Estimates, from a fitted model

For each compound: ML-estimated thermal conductivity [W/(m K)]; ML-estimated melting temperature [kelvin]; ML-estimated Debye temperature [K]; ML-estimated formation enthalpy [eV/atom]
KTl$_2$Br$_3$ (potassium thallium bromide) is 0.400 660 118 -1.23
Ti$_3$V$_2$Se$_6$O$_{29}$ is 2.12 840 381 -1.54
Mn0.1Cd0.923O is 4.36 1500 331 -1.39
NaAgSe is 0.78 1200 215 -0.68
Li$_6$AsN is 3.61 1200 539 -0.58
intermetallic Al$_{0.99}$Bi$_{0.01}$ is 182 900 418 -0.05
Fe$_{0.96}$V$_3$Li$_{0.48}$S$_{5.52}$ (iron vanadium lithium sulfide) (P6$_3$22) is 2.34 1500 391 -1.06
Cd$_{0.85}$Zn$_{0.15}$Te (cadmium zinc telluride) is 2.34 1300 166 -0.52